1. La-Co-Pd compound La$_{4}$CoPd in Cm, No. 8: ML-r2SCAN meta-GGA rigidity modulus 11 GPa
2. BaMo$_{2}$O$_{12}$P$_{3}$ in R$\bar{3}$c, No. 167: ML-DFT (PBEsol) rigidity modulus 40 GPa
3. As$_{2}$Au$_{3}$Bi$_{14}$Ho$_{3}$Pd$_{9}$Zr$_{9}$ in R3, No. 146: ML-r2SCAN meta-GGA rigidity modulus 40 GPa
4. BaO$_{3}$Te in Pm$\bar{3}$m, No. 221: ML-r2SCAN meta-GGA rigidity modulus 55 GPa
5. magnesium aluminum oxide Mg$_{2}$Al$_{6}$O$_{13}$ in P$\bar{1}$, No. 2: ML-r²SCAN+U rigidity modulus 93 GPa
6. Pd-Hg compound Pd$_{2}$Hg$_{3}$ in I4/mmm, No. 139: ML-r²SCAN+rVV10 rigidity modulus 25 GPa
7. YScSe3 in Pnma: ML-r²SCAN+rVV10 rigidity modulus 33 GPa
8. vanadium cobalt hydride VCo$_{4}$H$_{5}$ in Amm2, No. 38: ML-r2SCAN meta-GGA rigidity modulus 94 GPa